Compound & Symmetry & System & Functional & Result \\
\hline
Pb2CdS3 & P3m1 & neutral Cd vacancy, Cd-rich & ML-DFT-r2SCAN & formation energy 2.4 eV \\
AuScTe2 & P21/c, No. 14 & - & ML-r2SCAN+rVV10 & formation energy -0.9 eV per atom \\